Predictions of a model fitted to DFT for possibly hypothetical materials (not simulated directly)

| crystal | symmetry | case | theory | remark | defect formation energy for a midgap Fermi level, minimized over the allowed atomic chemical potentials [eV] |
|---|---|---|---|---|---|
| Ba2Ti3O8 | C2/m | vanadium-for-titanium substitution | an ML model of the study of a defect (r²SCAN+rVV10, against HSE06's band edges) | further charges may be stable | -0.16 |